In place of calculations or measurements, all entries below give a machine-learned model's estimate of what the named method would yield. Some random noise has been added.

The surrogate HSE06 hybrid DFT value of the pair binding energy (neutral defects, positive if bound) for a nearest-neighbor Li_Si–V_Si pair in zinc-blende SiGe (No. 216, long-range-ordered alloy) is 1.7 eV.
The surrogate HSE06 hybrid DFT result for the pairing energy (> 0 is attractive) for neutral pair from neutral constituents of Mg on Si's site next to interstitial C in zinc-blende SiGe (F-43m, an ordered alloy) is 0.8 eV.
In the case of a substitutional F dopant next to a substitutional Ta dopant in diamond-cubic Ge (Fd-3m, #227), the pair binding energy (positive if bound) for neutral defects from surrogate HSE06 hybrid DFT is 2.1 eV.
With the surrogate HSE06 hybrid DFT functional, the binding energy of the complex (neutral defects, energy cost of separating the pair) for interstitial Hf next to interstitial Nb in diamond cubic Si (Fd-3m) works out to 1.12 eV.
The surrogate HSE06 hybrid DFT result for the binding energy (positive if they attract) (between neutral defects) of the ruthenium-ruthenium pair ($\mathrm{Ru_{i}}$–$\mathrm{Ru_{Si}}$) in diamond cubic Si (Fd$\bar{3}$m, no. 227) is 1.4 eV.
Result for Ni at an interstitial site held at the vacancy-dopant cluster NV in diamond-cubic germanium (#227), surrogate HSE06 hybrid DFT level, trap binding energy (last interstitial only, all species neutral, positive if trapped): 3.1 eV.
Within surrogate HSE06 hybrid DFT, the total neutral-cluster binding energy for the vacancy-dopant cluster Bi3SV in Ge comes to about 6.89 eV.
As for a cluster of two C substituted next to a vacancy in Si with one N atom in an interstitial position attached, the trapping energy (energy released when the neutral cluster binds one more neutral interstitial) with surrogate HSE06 hybrid DFT comes out at 3.23 eV.
We consider the Mo interstitial trapped by the vacancy-dopant cluster Al3V in diamond cubic Si, for which the surrogate HSE06 hybrid DFT attachment energy (one extra neutral interstitial joining a neutral cluster, positive if bound) is 2.2 eV.
Evaluating the stepwise interstitial binding energy for the vacancy-centred Zn4V cluster in Si with one Nb atom in an interstitial position attached (remark: all defects neutral) with surrogate HSE06 hybrid DFT gives 2.0 eV.
For a system consisting of the complex formed by manganese in an interstitial position and vanadium on a lattice site in α-Ge, the surrogate HSE06 hybrid DFT binding energy of the complex (> 0 is attractive) for neutral defects is about 1.7 eV.
In the case of Mg on Ge's site next to interstitial Au in zinc-blende SiGe (F-43m, an ordered alloy), the binding energy (positive if bound) for neutral pair from neutral constituents from surrogate HSE06 hybrid DFT is 3.12 eV.
